Surrogate-model predictions

wurtzite AlN, complex of an As_N substitution and a Be_Al substitution | ML-HSE06 (remark: shallow levels aren't counted) | ε(+3/+2) − E_V: 0.64 eV
Hf0.5Zr0.5O2 in hafnia's polar orthorhombic form, with Hf and Zr in alternate (001) planes, nearest-neighbour pair of Sr at a site normally held by Hf and the Fe_i defect | ML-predicted HSE06 (remark: shallow levels aren't counted) | E(+2/+1) − E_VBM: 1.24 eV
monoclinic HfO2 (P21/c), one W atom in place of a host Hf atom directly beside W substituting for Hf | surrogate HSE06 (remark: shallow levels aren't counted) | position of the +3/+2 level above the VBM: 2.56 eV
monoclinic ZrO2, complex of an extra, interstitial Cl atom and a H interstitial | ML-estimated HSE06 (remark: shallow levels aren't counted) | +2/+1 ionization level above the VBM: 2.21 eV
zircon (ZrSiO4), complex of a V_O vacancy and an extra, interstitial nickel atom | estimated HSE06 (remark: shallow levels aren't counted) | +1/0 level relative to the VBM: 3.96 eV
wurtzite ZnO, substitutional Ta on the Zn site and Zn at an interstitial site side by side | ML-HSE06 (remark: shallow levels aren't counted) | ε(+4/+3) above the valence band maximum: 1.3 eV
beta-Ga2O3 (C2/m), Mn_i interstitial beside rhenium at a gallium site | estimated HSE06 (remark: shallow levels aren't counted) | transition level above valence band (+2/+1): 2.87 eV
alpha-Al2O3, interstitial Na beside a Li interstitial | ML-predicted HSE06 (remark: shallow levels aren't counted) | transition level for +2/0 relative to the VBM: 6.81 eV
alpha-quartz GeO2, Li_i interstitial beside interstitial Cr | ML-HSE06 (remark: shallow levels aren't counted) | energy of the 0/-1 transition above the valence band top: 5.19 eV
h-BN, Cu_B-Na_i pair | ML-HSE06 (remark: shallow levels aren't counted) | +1/0 level, VBM-referenced: 0.51 eV
wurtzite BeO, Cl on O's site next to interstitial N | estimated HSE06 (remark: shallow levels aren't counted) | (+3/+2) level measured from the valence band maximum: 0.58 eV
CuAu-type InGaAs2, nearest-neighbour configuration of a single P atom replacing In and one Al atom in place of a host Ga atom, an ordered alloy | ML-HSE06 (remark: shallow levels aren't counted) | location of ε(+2/+1) above the valence band edge: 0.44 eV
zinc-blende GaAs (F-43m), single Ti atom replacing Ga next to the Al-on-Ga substitution | surrogate HSE06 (remark: shallow levels aren't counted) | thermodynamic +1/0 level above the valence band: 0.66 eV
bulk 2H-MoS2, nearest-neighbor pair of the Mo vacancy and Sc substituting for Mo | ML-HSE06 (remark: shallow levels aren't counted) | transition level above valence band (-1/-2): 0.54 eV
bulk 2H-WS2, 1NN complex of the Si_W substitutional defect with one Sr atom in place of a host W atom | surrogate HSE06 (remark: shallow levels aren't counted) | thermodynamic charge transition level (-1/-2) from the valence band: 0.79 eV
4H-SiC, In_Si substitutional defect and an extra C atom between lattice sites side by side | ML-estimated HSE06 (remark: shallow levels aren't counted) | transition level above valence band (0/-1): 2.1 eV
InGaZnO4 (P2/m), Mg substituting for In and Zr substituting for In side by side, an ordered alloy | estimated HSE06 (remark: shallow levels aren't counted) | +1/0 level relative to the VBM: 0.16 eV
diamond (C), nearest-neighbour pair of the N interstitial and a vacant C site | ML-estimated HSE06 (remark: shallow levels aren't counted) | transition level above valence band (0/-1): 2.64 eV
Si-I, nearest-neighbour configuration of Sn on the Si sublattice and interstitial Fe | ML-predicted HSE06 (remark: shallow levels aren't counted) | thermodynamic charge transition level (+1/0) from the valence band: 0.79 eV
SiGe, ordered as zinc blende (the real alloy is random), F_Si-K_i pair | estimated HSE06 (remark: shallow levels aren't counted) | transition level for +1/0 relative to the VBM: 0.4 eV
low quartz (SiO2), complex of a C atom at an interstitial site and interstitial K | surrogate HSE06 (remark: shallow levels aren't counted) | location of ε(0/-1) above the valence band edge: 4.43 eV
rock-salt MgO, Fe on Mg's site next to interstitial Li | ML-HSE06 (remark: shallow levels aren't counted) | E(+1/0) − E_VBM: 5.38 eV